Estimates for ideal, clean interfaces

{"compound": "film of PdCoO2(01-15) [R-3m] on NbIr(100) [P4/mmm]", "method": "ML-predicted r2SCAN+rVV10", "work per unit area to separate the interface into two free surfaces [J/m^2]": 4.1}
{"compound": "film of NdCd(100) [Pm-3m] on InGaSb2(100) [P-4m2] [zincblende (110)]", "method": "ML-predicted r2SCAN+rVV10", "remark": "this method failed a lab check: work of separation", "work per unit area to separate the interface into two free surfaces [J/m^2]": 2.1}
{"compound": "film of Bi(0001) [R-3m] on TiGe2(010) [Fddd]", "method": "ML-predicted r2SCAN+rVV10", "work per unit area to separate the interface into two free surfaces [J/m^2]": 0.7}
{"compound": "P4132 Mo3Al2C(100) on I41/amd Sn(100)", "method": "ML-predicted r2SCAN+rVV10", "work per unit area to separate the interface into two free surfaces [J/m^2]": 2.4}
{"compound": "Pbcn BiVO4(010) on Fm-3m K2Pt(110)", "method": "ML-predicted r2SCAN+rVV10", "work per unit area to separate the interface into two free surfaces [J/m^2]": 0.8}
{"compound": "film of ZnSiO3(100) [C2/c] on Ge(111) [Fd-3m]", "method": "ML-predicted r2SCAN+rVV10", "work per unit area to separate the interface into two free surfaces [J/m^2]": 1.3}
{"compound": "film of ZrIr3(110) [Pm-3m] on CuS2(110) [Pa-3]", "method": "ML-predicted r2SCAN+rVV10", "work per unit area to separate the interface into two free surfaces [J/m^2]": 3.8}
{"compound": "P42/m La2Pd2O5(100) on P63/mmc TlInS2(0001)", "method": "ML-predicted r2SCAN+rVV10", "work per unit area to separate the interface into two free surfaces [J/m^2]": 0.5}